# ML estimates

[ML-HSE06 hybrid DFT] melt-quenched amorphous 98SiO₂-2Sc₂O₃ (mol%) (remark: a learned potential made the glass): predicted E_gap (incl. tail states) = 6.26 eV
[ML-HSE06 hybrid DFT] Cs₂ScCuP₂ (#115), Li at the Cu position (LiCu) (remark: further charges may be stable): acceptor ionization energy (0/−) = 1.47 eV
[ML-r2SCAN meta-GGA] NaCaPd₆(0001) slab (#194): surface formation energy = 1.12 J/m²
[an ML model of the study of adsorption in HSE06 (starting from r2SCAN+rVV10's structures)] MgBe₇Zn₈Se₁₆(101̄2) slab (#156): Ead of H using HSE06 = 1.70 eV
[ML-HSE06 hybrid DFT] Mg₂Hg₃Se₅ (#144), neutral missing Se atom (VSe), Se-rich: E_f = 1.62 eV
[ML-r2SCAN meta-GGA] Cs₂LuYSi₂S₈ (#5): predicted electronic band gap = 3.19 eV
[ML-r2SCAN+rVV10] Ag₂MgSnSe₄(102) slab (#121), from the bulk band edges: valence band maximum below the vacuum level = 5.76 eV
[ML-r2SCAN+rVV10] P-4m2 InGaP2(001) [zincblende (100)] on Fm-3m KF(100) (remark: this method failed a lab check): W_sep = 0.49 J/m²